# A fitted model's guesses (not calculations)

When Na$_3$Nd$_5$O$_8$S (space group P2$_1$/c) is calculated with ML-r2SCAN meta-GGA, the hole mass is 2.9 m_e.
We ran ML-r2SCAN+rVV10 with HSE06 band edges on the cubic Na$_2$S(110)/hexagonal WSe$_2$(0001) interface and found that its valence offset (film less substrate) is -0.5 eV.
When Ca vacancy in Ca16Zr9Ta7O41N7 (space group P1) (in the growth that favours it most) is calculated with ML-r2SCAN with HSE06 band edges (remark: further charges may be stable), the formation energy with Fermi level in mid gap is 1.7 eV.
We ran ML-RPBE on the CaLa$_3$Ag$_4$(112) surface (space group P4/mmm) and found that its adsorption energy of S by RPBE is -2.9 eV.
We ran ML-r2SCAN meta-GGA on Hf$_2$TiZn$_3$ (space group P6$_3$/mmc) and found that its energy of formation is -0.2 eV per atom.
When Na2PbO2 (space group C2/c) is calculated with ML-r2SCAN meta-GGA, the hole mass is 2.2 m_e.
When NiZn on a Si(111) substrate is calculated with ML-r2SCAN with HSE06 band edges (remark: this method failed a lab check), the electron barrier is 0.5 eV.
When amorphous Ge$_{0.28}$As$_{0.05}$Te$_{0.67}$ is calculated with ML-r2SCAN with HSE06's shift (remark: a learned potential made the glass; this method failed a lab check), the predicted Tauc gap is 0.5 eV.